Estimated by a model fitted to DFT

## zinc-blende SiGe (F-43m), Be substituting for Si paired with Bi at a Si site, an ordered alloy
estimated HSE06 results
fixed-charge binding energy for Be_Si(-2) + Bi_Si(+1) → Be_Si–Bi_Si(-1): 0.67 eV

## wurtzite ZnO (P63mc), first-neighbour pair formed by Te occupying one O site and one Cu atom in an interstitial position
ML-predicted HSE06 results
neutral-state association energy: 0.33 eV

## polar orthorhombic HfO2, La on Hf's site next to interstitial N
surrogate HSE06 results
pair binding energy for a Fermi level at mid-gap: 0.16 eV

## m-zirconium dioxide, substitutional Ba on the Zr site complexed with vanadium at an interstitial site
ML-estimated HSE06 results
binding energy of the complex (Ba_Zr^{-2} + vanadium_i^{+2} ⇌ (Ba_Zr–vanadium_i)^{0}, energy released on pairing): 1.22 eV

## alpha-quartz SiO2 (P3221), C on the Si sublattice next to substitutional Sc on the Si site
ML-estimated HSE06 results
complex binding energy for total charge +1: 1.35 eV

## silicon, Ga_Si-H_Si pair
estimated HSE06 results
binding energy for all-neutral constituents: 0.58 eV

## InGaZnO4 (P2/m), complex of a vacant Ga site and an extra, interstitial Mn atom, an ordered alloy
ML-HSE06 results
energy released by the reaction v_Ga(-3) + Mn_i(+2) → v_Ga–Mn_i(-1): 4.44 eV

## zinc-blende SiC, K at an interstitial site and the B_C substitutional defect on neighbouring sites
ML-estimated HSE06 results
E_B (neutral): 2.44 eV

## quartz-type GeO2, interstitial Cr next to interstitial Mn
surrogate HSE06 results
binding energy for Cr_i(+2) + Mn_i(+1) → Cr_i–Mn_i(+3): -0.9 eV

## rutile TiO2 (P42/mnm), first-neighbour pair formed by Mn at an interstitial site and the Hf-on-Ti substitution
estimated HSE06 results
binding energy (positive if they attract) (Hf_Ti(0) + Mn_i(+4) → Hf_Ti–Mn_i(+4)): 0.06 eV

## bulk hexagonal BN, single W atom replacing B as a nearest neighbour of the V_B defect
estimated HSE06 results
neutral-state association energy: 5.97 eV

## zinc-blende GaAs, Be substituting for Ga immediately neighbouring a single B atom replacing Ga
ML-HSE06 results
binding energy at E_F = the valence band's top: -0.07 eV

## hexagonal GaN, C_N-Ta_Ga pair
ML-estimated HSE06 results
binding energy (Fermi level at the valence band's top): 0.3 eV

## wurtzite AlN, Ca on Al's site next to Lu on Al's site
estimated HSE06 results
pair binding energy at total charge +1: 0.05 eV

## zinc-blende GaSb, 1NN complex of the F_i defect with an interstitial Fe atom
ML-predicted HSE06 results
binding energy (attraction positive) for F_i(-1) + Fe_i(+1) → F_i–Fe_i(0): 0.47 eV

## β-Ga2O3, complex of the K-on-Ga substitution and P at a site normally held by O at nearest-neighbour separation
ML-estimated HSE06 results
Fermi-level-dependent binding energy at mid-gap: 2.85 eV

## α-Al2O3, single Al vacancy immediately neighbouring the C interstitial
estimated HSE06 results
binding energy with the Fermi level at mid-gap: 3.28 eV

## hafnon, HfSiO4, first-neighbour pair formed by substitutional Zn on the Si site and C occupying one Si site
ML-HSE06 results
neutral-state association energy: 0.98 eV

## diamond, S_C-Zn_C complex
estimated HSE06 results
binding energy (positive if they attract) (S_C(+1) + Zn_C(-1) → S_C–Zn_C(0)): 5.3 eV

## A-La2O3, Ge at a La site paired with substitutional Sn on the La sublattice
ML-HSE06 results
binding energy evaluated at the conduction band's bottom: -0.32 eV

## zinc-blende AlAs, Cr_i-H_i pair
ML-HSE06 results
binding energy at E_F = the valence band's top: -0.4 eV

## HfZrO4 (Pc), La on Hf's site next to a vacancy of Hf, an ordered alloy
estimated HSE06 results
neutral complex dissociation energy: 1.22 eV

## β-Si3N4, single Zr atom replacing Si in the first coordination shell of the Cr interstitial
estimated HSE06 results
binding energy of the complex formed via Zr_Si(-1) + Cr_i(0) → Zr_Si–Cr_i(-1): 1.26 eV

## zinc-blende ZnSe (F-43m), P atom occupying a Zn site paired with Ti at a Zn site
surrogate HSE06 results
reaction energy gain for P_Zn(+1) + Ti_Zn(+1) → P_Zn–Ti_Zn(+2): -0.13 eV